At the ML-DFT-r2SCAN level, Sr2ScTaO6 (space group P21/m) shows an ε(0) of 39.8.
According to ML-r²SCAN+U and HSE06, monoclinic CoNi3P7Se11O12 (space group P21/c) has an ε(0) of 6.39.
According to ML-HSEsol, Pb2Cd2SSe3 (space group C2) has an ε(0) of 25.2.
According to ML-r²SCAN+U and HSE06, orthorhombic SrLi4Mn3Pt3O13 (space group Cmcm) has an ε(0) of 13.8.
According to ML-r²SCAN+U, with HSE06's ε∞, triclinic ZrWO5 (space group P-1) has an ε(0) of 22.3.
At the ML-HSEsol level, cubic ordered In0.75Al0.25Sb (space group P-43m) shows an ε(0) of 14.2.
At the ML-DFT-r2SCAN level, Mg2Ga2O5 (space group P2) shows an ε(0) of 10.2.
According to ML-r²SCAN+U, with HSE06's ε∞, monoclinic LaNdCuTiO6 (space group P21) has an ε(0) of 34.6.
At the ML-DFT-r2SCAN level, triclinic Na6P4O10·4H2O (space group P-1) shows an ε(0) of 5.83.
According to ML-DFT-HSE06, monoclinic yttrium metaborate (space group P21/c) has an ε(0) of 10.2.
According to ML-r²SCANh, monoclinic Mg2Ti4Si2Ir3PdSe4 (space group C2/m) has an ε(0) of 25.9.
At the ML-DFT-r2SCAN level, monoclinic Ba5Zr2N6 (space group C2/c) shows an ε(0) of 23.4.
At the ML-r²SCAN+U and HSE06 level, triclinic MnBC5O5Cl2 (space group P1) shows an ε(0) of 3.72.
At the ML-DFT-r2SCAN level, orthorhombic magnesium hydride (space group Ibam) shows an ε(0) of 7.4.
At the ML-r²SCAN and r²SCAN+rVV10 level, trigonal SrCd2P2 (space group P-3m1) shows an ε(0) of 17.5.
According to ML-DFT-r2SCAN, trigonal Li2SnSe2 (space group P-3m1) has an ε(0) of 74.